compound  space group  system  functional  remark  result
crystalline Ta3CoC4 on top of ZrO2  -  -  ML-DFT-r2SCAN  a learned potential made the glass; this method failed a lab check  effective work function (EWF) 4.07 eV
amorphous Si25Te59As16  -  -  ML-r2SCAN+D3  a learned potential made the glass  formation energy 0.04 eV per atom
CrMn on top of Al2O3  -  -  ML-DFT-r2SCAN  a learned potential made the glass  unrelaxed W_sep 2.41 J m⁻²
(10-1)-oriented Mg2InGa3 surface  C2/c  -  ML-DFT-r2SCAN  -  work function 3.93 eV
CuCd2O3  Immm  -  ML-r2SCAN+U and HSE06  -  static εr 15.3
amorphous Tm0.6Sc0.4O1.5 on 4H-SiC  -  -  ML-r2SCAN with hybrid band edges  a learned potential made the glass; this method failed a lab check; 4f levels left out  ΔEc (Tm0.6Sc0.4O1.5 relative to 4H-SiC) 0.29 eV
GeSi3O8  P3221  N on O's site  ML-DFT-HSE06  further charges may be stable  (1-/0) thermodynamic transition level above the valence band edge 3.54 eV
RuAl(110)/lithium niobate-structured LiTaO3(11−20) interface  -  -  ML-r2SCAN+rVV10 with HSE06 band edges  -  n-type Schottky barrier height 1.49 eV
BaCd on amorphous HfO2 with 4.5 O/nm² between them  -  -  ML-DFT-r2SCAN  a learned potential made the glass; this method failed a lab check  effective work function (EWF) 3.55 eV
Mg2Zr3VPd16Ru6  R-3m  -  ML-DFT-r2SCAN  -  Drude plasma energy ħΩ_p 3.07 eV
CuAuVO5  Cmme  V/Au site exchange, charge: 0  ML-r2SCAN+U  -  antisite pair formation energy (nearby sites) 2.39 eV
β-In0.25Ga1.75O3/β-Al1.5Ga0.5O3 on β-Al0.75In0.5Ga0.75O3(−201)  -  -  an ML model of a dielectric-dependent hybrid + spin-orbit coupling  this method failed a lab check  ΔEc (β-Al1.5Ga0.5O3 relative to β-In0.25Ga1.75O3) 1.12 eV
C6Cs8S2O2  P21/c  -  ML-r2SCAN+rVV10  -  effective hole mass 5.3 m_0
BaAg2SnS4  I222  -  ML-r2SCANh  -  static εr 11.2
a-YBaON (42.2 at.% Y, 3.2 at.% Ba, 31.2 at.% O and 23.5 at.% N)  -  -  ML-r2SCAN+rVV10  a learned potential made the glass  density (d) 5.02 g/cm³
Ta2Ni3Se8  Pbam  Ni on Ta's site  ML-DFT-HSE06  further charges may be stable  (1-/0) thermodynamic transition level above the valence band edge 0.72 eV
In0.6875Ga0.3125P/In0.75Ga0.25P on In0.25Al0.75As0.25Sb0.75(001)  -  -  ML-HSE06 + spin-orbit coupling  this method failed a lab check  ΔEv (In0.6875Ga0.3125P relative to In0.75Ga0.25P) 0.02 eV
monolayer WS2 on NbS2  -  -  ML-r2SCAN+rVV10  -  unrelaxed work of adhesion 0.32 J m⁻²
ZnSe0.6875Te0.3125/In0.1875Al0.1875Ga0.625As on GaAs(001)  -  -  ML-HSE06 + spin-orbit coupling  this method failed a lab check  ΔEv (ZnSe0.6875Te0.3125 relative to In0.1875Al0.1875Ga0.625As) -0.31 eV
a-IWO (In:W = 55:45)  -  -  ML-r2SCAN with HSE06's shift  a learned potential made the glass; this method failed a lab check  estimated E_Tauc 3.89 eV
YScO3/Sr0.5Pb0.5SnO3 on Ba0.5Pb0.5TiO3(001)  -  -  an ML model of a dielectric-dependent hybrid + spin-orbit coupling  this method failed a lab check  ΔEc (Sr0.5Pb0.5SnO3 relative to YScO3) -2.88 eV
half-Heusler TaPtGa  -  -  ML-DFT-PBEsol  -  shear modulus of elasticity 78 GPa
junction between LaLuO3 and Sr0.5Pb0.5Zr0.5Ge0.5O3 (substrate: YLuO3(001))  -  -  an ML model of a dielectric-dependent hybrid + spin-orbit coupling  this method failed a lab check  ΔEv (LaLuO3 relative to Sr0.5Pb0.5Zr0.5Ge0.5O3) -0.08 eV
Ho2HfSi2Rh3  Cmc21  (210) surface  ML-DFT-r2SCAN  -  work function 3.80 eV
PbInIO6  P312  -  ML-DFT-r2SCAN  -  ΔEf -0.97 eV per atom
CsSrSbCl6  P312  -  ML-r2SCAN+rVV10  -  electron band mass 1.67 m_0
(201)-oriented ErScO3 surface  Pnma  -  ML-RPBE  -  DFT (RPBE) adsorption energy for N* 1.78 eV
BaFe2(P2O7)Br2  Pmmn  (100) surface  ML-r2SCAN+U  -  surface energy per unit area 0.52 J m⁻²
ZnBe7Te8  F-43m  vacancy-mediated Be self-diffusion, ion charge: 2, path: the easiest  ML-r2SCAN+rVV10 on a learned potential's paths  -  activation barrier for hopping 1.59 eV
Ga(010)/rock salt-structured CaO(001) interface  -  -  ML-r2SCAN+rVV10 with HSE06 band edges  -  n-type Schottky barrier height 2.86 eV
Y2AlNi2Pt  Amm2  -  ML-r2SCAN, quasi-harmonic to first order  -  αV/3 at room temperature (r2SCAN) 11.4 ×10⁻⁶ K⁻¹
amorphous sodium niobium oxide (Na0.69Nb0.31O1.12)  -  -  ML-DFT-r2SCAN  a learned potential made the glass  static relative permittivity 11.4